- orthorhombic Sn$_{2}$S$_{3}$(001)/rhombohedral InSe(0001): ML-r2SCAN+rVV10 with HSE06 band edges valence offset (film less substrate) 0.2 eV